Crystal	Method	Remark	Predicted optical band gap E_g from the Tauc plot [eV]
glassy Nb0.6Ti0.4Ox	ML-r2SCAN with HSE06's shift	a learned potential made the glass; this method failed a lab check	4.09
amorphous Ti57Hf26Nb17 oxide	ML-r2SCAN with HSE06's shift	a learned potential made the glass; this method failed a lab check	4.12
glassy Si0.29Zn0.28Pb0.26La0.17Ox	ML-r2SCAN with HSE06's shift	a learned potential made the glass; this method failed a lab check	3.68
amorphous Zr61Na26B13 oxide	ML-r2SCAN with HSE06's shift	a learned potential made the glass; this method failed a lab check	5.27
glassy tellurium germanium oxynitride (Te0.94Ge0.06O1.607N0.262)	ML-r2SCAN with HSE06's shift	a learned potential made the glass; this method failed a lab check	3.26
glassy Si0.87Sr0.08Ge0.05Ox	ML-r2SCAN with HSE06's shift	a learned potential made the glass; this method failed a lab check	6.43
amorphous Hf64Fe36 oxide	ML-r2SCAN with HSE06's shift	a learned potential made the glass; this method failed a lab check	4.27
a-Al0.52Y0.35Si0.13O1.3N0.18	ML-r2SCAN with HSE06's shift	a learned potential made the glass; this method failed a lab check	5.02